Rough figures, taken from calculations and perturbed at random

With approximate HSE06, we obtain for the nearest-neighbour pair of the Ta-on-Hf substitution and one C atom in place of a host O atom in baddeleyite-type HfO2 a defect-pair binding energy for C_O(-2) + Ta_Hf(+1) → C_O–Ta_Hf(-1) of 1.43 eV.
With approximate HSE06, we obtain for the V_Al-V_O pair in rhombohedral LaAlO3 (remark: the host may rearrange around v_Al–v_O(+2); the host may rearrange around v_Al–v_O(+1)) a transition level below conduction band (+2/+1) of 4.2 eV.
Calculations on Cl substituting for Te directly beside the As_Te substitutional defect in zinc-blende CdTe with approximate HSE06 yield a binding energy for all-neutral constituents of 1.64 eV.
With approximate HSE06, we obtain for the Ge_Si-V_O pair in α-quartz SiO2 (P3221) a binding energy (positive if they attract) (Ge_Si(-1) + v_O(0) → Ge_Si–v_O(-1)) of 1.25 eV.
With approximate HSE06, we obtain for the In_Ga-V_Ga pair in wurtzite GaN (remark: In_Ga–v_Ga(+1) can rearrange into a lower defect; In_Ga–v_Ga can rearrange into a lower defect) a thermodynamic +1/0 level above the valence band of 0.58 eV.
With approximate HSE06, we obtain for Mg on Ga's site next to Zn on Ga's site in cubic GaP a pair binding energy (Mg_Ga(-1) + Zn_Ga(-1) → Mg_Ga–Zn_Ga(-2)) of -0.63 eV.
Calculations on the nearest-neighbour configuration of C substituting for Si and P substituting for Ge in zinc-blende SiGe (F-43m) (an ordered alloy) with approximate HSE06 (remark: C_Si–P_Ge(0) can rearrange into a lower defect; C_Si–P_Ge(-1) can rearrange into a lower defect) yield a transition level above valence band (0/-1) of 1.84 eV.
With approximate HSE06, we obtain for interstitially diffusing Zn [0] in BeO (wurtzite) a kinetic barrier to long-range diffusion (within the (0 0 1) plane) of 1.33 eV.